crystal & symmetry & functional & remark & result \\
\hline
a-SiO₂/a-HfO₂ interface with Lu–V oxide interlayer (cation ratio 50:50) & - & ML-DFT (r2SCAN) & a learned potential made the glass; this method failed a lab check; the HfO2 is largely crystalline & Vth shift -0.120 V \\
CaSnO₃ (calcium metastannate) & R3̄ & ML-hybrid DFT (HSE06) & - & predicted band gap 4.84 eV \\
Hf2B3 & Cmce & ML-DFT (r2SCAN) & - & modulus of rigidity (G) 204 GPa \\
interface between crystalline Mo₃AlC₄ and amorphous HfO₂, interfacial oxygen 2 nm⁻² & - & ML-DFT (r2SCAN) & a learned potential made the glass; this method failed a lab check & EWF 3.99 eV \\